Estimates, from a fitted model

ML-estimated Debye temperature [K]
Sr2CaP2 (P-3m1, #164): 280
IrAs: 290
Yb2Cu4Si2O11: 410
LaOs4Te12: 220
NiC6: 780
La3Ni6Sb5: 270
Sn4Pd2O: 200
Nb0.89Mo0.11B2: 840
BrSbIr (Pnma, #62): 210
LaGaNiO: 310
Cs2Ag2GeS4: 170
Mo3In7: 270
CaCo2N2: 410
NbSnSe2: 210
ordered Ba1.25Ca0.75Sn: 180
HfCoAg2: 260
TiNiB: 620
NiPr2O6: 400
K2Eu3TaPb2O10: 290
Na2MnTeO6: 460
Mo0.41V0.59 (Im-3m): 390
As2Pt2Se (I4/mmm, #139): 230
AgNb3S6: 270
Zr0.07V0.93C: 890
NdSmPd2: 190
Ga4Sb4SeZn: 270
Mo4.09Re0.91Ge3: 400
Fe4Sb1.8Si10.2: 570
Ni0.94Cu0.06: 460
Er0.98Eu0.02: 190
VRu7 (I4/mmm, #139): 500
SrPt4Ge11.4Si0.6: 200